Surrogate-model predictions

surrogate r2SCAN+rVV10 run on tetragonal MoO2 (100) grown on Ir2Si (001) finished: work of separation = 1.6 J/m²
surrogate r2SCAN+rVV10 run on NbSe2 (0001) grown on NiAs (10-11) finished: work of separation = 1.22 J/m²
surrogate r2SCAN+rVV10 run on TiAl (001) grown on Ru4Si3 (001) finished: work of separation = 4.76 J/m²
surrogate r2SCAN+rVV10 run on P63/mmc C(0001) on I4/mmm Th2N2Te(102) (remark: this method failed a lab check: work of separation) finished: work of separation = 0.39 J/m²
surrogate r2SCAN+rVV10 run on ScPd3 (110) grown on Ta2Se3 (10-1) finished: work of separation = 1.53 J/m²
surrogate r2SCAN+rVV10 run on Pnma Ir2Si(010) on Pm-3m LiTl(100) finished: work of separation = 2.28 J/m²
surrogate r2SCAN+rVV10 run on TaSi2 (10-10) grown on Y3Ge4 (001) finished: work of separation = 2.61 J/m²
surrogate r2SCAN+rVV10 run on Pm-3n Nb3Au(100) on R-3m PtCoO2(0001) finished: work of separation = 5.89 J/m²
surrogate r2SCAN+rVV10 run on AgYTe2 (001) grown on BaTe (100) finished: work of separation = 0.49 J/m²
surrogate r2SCAN+rVV10 run on F-43m ZnSe(110) on C2/c Nb2O5(100) finished: work of separation = 0.35 J/m²
surrogate r2SCAN+rVV10 run on hexagonal La (0001) grown on TaNi3 (001) finished: work of separation = 3.51 J/m²
surrogate r2SCAN+rVV10 run on TaN (10-11) [P-6m2] grown on Cu2S (101) (remark: this method failed a lab check: work of separation) finished: work of separation = 2.66 J/m²